Surrogate-model predictions

According to ML-r²SCAN+rVV10, HgF$_2$(111) [Fm$\bar{3}$m] deposited on Cs$_2$Se$_3$(110) [Cmc2$_1$] has a work of separation (WoS) of 0.92 J m-2.